Rough figures, taken from calculations and perturbed at random.

In approximate r2SCAN+rVV10, the interface separation energy associated with As(0001) on a Ti2AlC(0001) substrate is 3.00 J/m².
Approximate r2SCAN+rVV10 interface separation energy for Im-3m Ta(110) on Pm-3m BaMoO3(110): 2.68 J/m².
This section concerns Sb2Te(0001) on an YOF(0001) substrate (remark: this method failed a lab check: work of separation), whose interface separation energy in approximate r2SCAN+rVV10 is 0.47 J/m².
For the interface separation energy for BaPd(010) on a VB2(10-11) substrate, the approximate r2SCAN+rVV10 value is 1.36 J/m².
The approximate r2SCAN+rVV10 result for the interface separation energy of cubic C(100) on a Si2N2O(110) substrate is about 3.21 J/m².
The interface separation energy that approximate r2SCAN+rVV10 assigns to P41212 Ti5Si4(001) on I4/mmm Sr4P2O(001) (remark: this method failed a lab check: work of separation) is 1.38 J/m².
The approximate r2SCAN+rVV10 functional places the interface separation energy for TiAl3(101) on a V2O5(001) substrate (remark: this method failed a lab check: work of separation) at 4.20 J/m².
The predicted interface separation energy for TiC(100) on a TiSi2(010) (Cmcm) substrate, using approximate r2SCAN+rVV10, is 2.7 J/m².
The approximate r2SCAN+rVV10 result for the interface separation energy of HoTe(100) on an As2Te3(001) substrate (remark: this method failed a lab check: work of separation) is about 0.7 J/m².
For the interface separation energy for β-Co(111) on a VH2(111) substrate, the approximate r2SCAN+rVV10 value is about 3.22 J/m².
